A fitted model's guesses (not first-principles results).

When a PtAl$_2$/Si (110) Schottky contact, with segregated Ag is calculated with ML-r2SCAN with HSE06 band edges (remark: this method failed a lab check), the electron barrier is 0.65 eV.